ML estimates for materials that may not exist:

With ML-DFT (PBEsol), we obtain for Tl2NiPtO6 (P2) an electrical resistivity at 300 K of 50 μΩ cm.
Calculations on Ca2C (P-6m2) with ML-r2SCAN meta-GGA yield an electrical resistivity at 300 K of 19.8 μΩ cm.
With ML-r2SCAN meta-GGA, we obtain for LaCoN2 (I41/a) an electrical resistivity at 300 K of 101 μΩ cm.
Calculations on Co5Ni (P-62m) with ML-DFT (PBEsol) yield an electrical resistivity at 300 K of 2.71 μΩ cm.
Calculations on Y3Ni4P4C3 (I4/mmm) with ML-r2SCAN meta-GGA yield an electrical resistivity at 300 K of 50 μΩ cm.
Calculations on Fe5Au3 (Cmmm) with ML-DFT (PBEsol) yield an electrical resistivity at 300 K of 7.0 μΩ cm.
Calculations on Eu3Hg2H5I5 (I4mm) with ML-r2SCAN meta-GGA yield an electrical resistivity at 300 K of 63 μΩ cm.
Calculations on Hf9CN5 (R-3m) with ML-r2SCAN meta-GGA yield an electrical resistivity at 300 K of 61 μΩ cm.
Calculations on Ca3Al2Zn2Co10 (Amm2) with ML-r2SCAN meta-GGA yield an electrical resistivity at 300 K of 37.8 μΩ cm.
Calculations on MgV4N5 (I4/m) with ML-DFT (PBEsol) yield an electrical resistivity at 300 K of 65 μΩ cm.
With ML-DFT (PBEsol), we obtain for distrontium nitride (R-3m) an electrical resistivity at 300 K of 11.9 μΩ cm.
With ML-r2SCAN meta-GGA, we obtain for Sc6Cd2N (Fm-3m) an electrical resistivity at 300 K of 66 μΩ cm.
Calculations on Rh6Ga2Al (P-3m1) with ML-DFT (PBEsol) yield an electrical resistivity at 300 K of 21.7 μΩ cm.
Calculations on La3Al15Ni2Ir2 (I-4) with ML-r2SCAN meta-GGA yield an electrical resistivity at 300 K of 48 μΩ cm.
With ML-PBEsol with spin–orbit coupling, we obtain for SrGa4Pt2Rh4 (I-43m) an electrical resistivity at 300 K of 53 μΩ cm.
Calculations on CuTa2Te4 (Pm) with ML-r2SCAN meta-GGA yield an electrical resistivity at 300 K of 128 μΩ cm.
With ML-r2SCAN meta-GGA, we obtain for YNi2CuBe2 (Cmmm) an electrical resistivity at 300 K of 12.5 μΩ cm.
With ML-PBEsol with spin–orbit coupling, we obtain for Pr5UN6 (C2/m) an electrical resistivity at 300 K of 37.0 μΩ cm.
Calculations on Pd2CoSn (I4/mmm) with ML-DFT (PBEsol) yield an electrical resistivity at 300 K of 11.1 μΩ cm.
With ML-DFT (PBEsol), we obtain for Zr6AsS4 (P-62m) an electrical resistivity at 300 K of 97 μΩ cm.
Calculations on RbHgSb (P63/mmc) with ML-DFT (PBEsol) yield an electrical resistivity at 300 K of 63 μΩ cm.
With ML-r2SCAN meta-GGA, we obtain for Ni5Be4As2 (P-3m1) an electrical resistivity at 300 K of 21.2 μΩ cm.
Calculations on Zr2BeBN (Imm2) with ML-r2SCAN meta-GGA yield an electrical resistivity at 300 K of 16.2 μΩ cm.
Calculations on Y2SnTe7 (Cmmm) with ML-DFT (PBEsol) yield an electrical resistivity at 300 K of 32.2 μΩ cm.
Calculations on MgZr3N4 (P63/mmc) with ML-DFT (PBEsol) yield an electrical resistivity at 300 K of 61 μΩ cm.
Calculations on ZrPd3 (P63/mmc) with ML-r2SCAN meta-GGA yield an electrical resistivity at 300 K of 15.4 μΩ cm.
Calculations on La5RhOs9 (Cm) with ML-DFT (PBEsol) yield an electrical resistivity at 300 K of 152 μΩ cm.
Calculations on Ti3Cu4In2 (P-62m) with ML-DFT (PBEsol) yield an electrical resistivity at 300 K of 86 μΩ cm.
Calculations on Mg3SiIr4 (P4/mmm) with ML-r2SCAN meta-GGA yield an electrical resistivity at 300 K of 4.32 μΩ cm.
With ML-PBEsol with spin–orbit coupling, we obtain for Ta5Se2 (I4/mmm) an electrical resistivity at 300 K of 51 μΩ cm.
Calculations on La6Sc7Sn14IrRu9 (P4/mmm) with ML-r2SCAN meta-GGA yield an electrical resistivity at 300 K of 67 μΩ cm.
With ML-r2SCAN meta-GGA, we obtain for La3Y7Tl4 (C2/m) an electrical resistivity at 300 K of 198 μΩ cm.